tetragonal Ni12Sn3Sc (No. 123) / ML-r2SCAN meta-GGA / saturation magnetization 0.061 T
PuMgZn2 (Fm-3m) / ML-r2SCAN meta-GGA / saturation magnetization 0.001 T
cubic Ta6OsPt (No. 200) / ML-r2SCAN meta-GGA / saturation magnetization 0.013 T
monoclinic Ni2MoO5 (No. 4) / ML-HSE06 hybrid DFT / saturation magnetization 0.000 T
monoclinic Y2RhGeNi (No. 12) / ML-r2SCAN meta-GGA / saturation magnetization 0.038 T
TiNb3Ru4Ge4 (P3m1) / ML-r2SCAN meta-GGA / saturation magnetization 0.027 T
monoclinic MgMnRhAl (No. 8) / ML-r2SCAN meta-GGA / saturation magnetization 0.194 T
cubic Ca2Mn2GaGe2Si (No. 215) / ML-r2SCAN meta-GGA / saturation magnetization 0.099 T
monoclinic ZrZn2Mo2P4O19 (No. 5) / ML-r²SCAN+U / saturation magnetization 0.025 T
hexagonal Gd2Zn2I (No. 187) / ML-r2SCAN meta-GGA / saturation magnetization 1.136 T
tetragonal O4Ru2Ge3 (No. 139) / ML-r2SCAN meta-GGA / saturation magnetization 0.007 T
orthorhombic Mn3GeRu6C2 (No. 47) / ML-r2SCAN meta-GGA / saturation magnetization 0.006 T